Surrogate-model predictions

{"formula": "zinc-blende Si₀.₅Ge₀.₅", "sg": "F4̄3m", "case": "Sb–Au complex (Sb_Si–Au_Ge), an ordered alloy", "xc": "ML-DFT-HSE06", "remark": "shallow levels aren't counted", "transition level above valence band (0/-1) [eV]": 0.64}
{"formula": "aluminum nitride", "case": "P–As complex (P_N–As_N)", "xc": "estimated DFT-HSE06", "binding energy (positive if they attract) (As_N(0) + P_N(0) → As_N–P_N(0)) [eV]": 0}
{"formula": "bixbyite indium oxide", "case": "Y–Be complex (Y_In–Be_In)", "xc": "ML-estimated DFT-HSE06", "binding energy (positive if they attract) (Fermi level at mid-gap) [eV]": 0.19}
{"formula": "β-silicon nitride", "case": "Zr–Mg complex (Zr_Si–Mg_Si)", "xc": "ML-DFT-HSE06", "remark": "shallow levels aren't counted", "transition level above valence band (+1/0) [eV]": 0.16}
{"formula": "orthorhombic hafnium oxide", "sg": "Pca2₁", "case": "Pᵢ diffusion, polar orthorhombic, triply negative", "xc": "ML-DFT-r2SCAN", "migration barrier [eV]": 1.23}
{"formula": "wurtzite beryllium oxide", "sg": "P6₃mc", "case": "W–B complex (W_Be–B_Be)", "xc": "estimated DFT-HSE06", "binding energy (positive if they attract) (between neutral defects) [eV]": 1.93}
{"formula": "silicon", "case": "Be–Ge complex (Beᵢ–Ge_Si)", "xc": "surrogate DFT-HSE06", "remark": "shallow levels aren't counted", "transition level below conduction band (+2/0) [eV]": 0.65}
{"formula": "cubic carbon", "sg": "Fd3̄m", "case": "H–Be complex (Hᵢ–Beᵢ)", "xc": "estimated DFT-HSE06", "remark": "shallow levels aren't counted", "transition level below conduction band (0/-1) [eV]": 0.24}
{"formula": "A-lanthanum oxide", "case": "N–Sb complex (Nᵢ–Sb_La)", "xc": "estimated DFT-HSE06", "binding energy (positive if they attract) (Sb_La(-2) + N_i(-1) → Sb_La–N_i(-3)) [eV]": 0.41}
{"formula": "germanium", "case": "Sn–Cd complex (Sn_Ge–Cd_Ge)", "xc": "ML-DFT-HSE06", "binding energy (positive if they attract) (Fermi level at mid-gap) [eV]": -0.13}
{"formula": "h-boron nitride", "case": "Si–Lu complex (Si_B–Lu_B)", "xc": "ML-estimated DFT-HSE06", "binding energy (positive if they attract) (Fermi level at the valence band's top) [eV]": -0.31}
{"formula": "zinc-blende CdTe", "sg": "F-43m", "case": "Re on Cd's site next to interstitial H", "xc": "surrogate DFT-HSE06", "binding energy (positive if they attract) (between neutral defects) [eV]": 0.93}
{"formula": "MgO", "sg": "Fm-3m", "case": "K migration by the vacancy mechanism, rock-salt, on Mg's site, paired with a vacancy of Mg, charge -3", "xc": "surrogate DFT-r2SCAN", "migration barrier [eV]": 2.4}
{"formula": "beta-gallium oxide", "case": "Li–vacancy complex (Liᵢ–V_O)", "xc": "estimated DFT-HSE06", "remark": "shallow levels aren't counted", "transition level above valence band (+3/+1) [eV]": 2.39}
{"formula": "gallium nitride", "case": "Se–La complex (Se_N–La_Ga)", "xc": "ML-DFT-HSE06", "binding energy (positive if they attract) (Fermi level at the conduction band's bottom) [eV]": -0.12}
{"formula": "indium phosphide", "case": "vacancy–Ga complex (V_P–Ga_P)", "xc": "estimated DFT-HSE06", "binding energy (positive if they attract) (Fermi level at mid-gap) [eV]": 0.73}